Machine-learning estimates, not calculations

With ML-HSE06, we obtain for the nearest-neighbour configuration of one Cr atom in an interstitial position and the O vacancy in quartz (SiO2) (P3221) a binding energy (positive if they attract) (v_O(0) + Cr_i(0) → v_O–Cr_i(0)) of 1.19 eV.
With surrogate r2SCAN, we obtain for Mn(Ti) diffusing via V(Ti) in Ti (hcp) an activation energy for migration of 0.7 eV.
Calculations on Ta occupying one Hf site as a nearest neighbour of one N atom in an interstitial position in HfZrO4 (Pc) (an ordered alloy) with ML-HSE06 (remark: shallow levels aren't counted) yield a location of ε(-1/-2) above the valence band edge of 5.01 eV.
Calculations on tantalum migration by the vacancy mechanism in SiC (P63mc) (4H, on Si's site, paired with a vacancy of Si, charge -2) with surrogate r2SCAN yield a diffusion barrier of 3.3 eV.
With ML-estimated HSE06, we obtain for the nearest-neighbour pair of N on the O sublattice and Ca substituting for Zn in wurtzite ZnO (remark: shallow levels aren't counted) a ε(+3/0) above the valence band maximum of 0.52 eV.
With estimated HSE06, we obtain for Te replacing an As atom paired with a Li atom at an interstitial site in cubic GaAs a binding energy for all-neutral constituents of -0.34 eV.
With ML-HSE06, we obtain for substitutional Mg on the Hf sublattice next to a Mn_Hf substitution in monoclinic HfO2 a neutral-state association energy of 0.74 eV.
Calculations on the Ag_Ce-Ge_Ce complex in fluorite CeO2 with surrogate HSE06 yield a stabilization energy of the pair in Ag_Ce(-3) + Ge_Ce(-2) → Ag_Ce–Ge_Ce(-5) of -0.25 eV.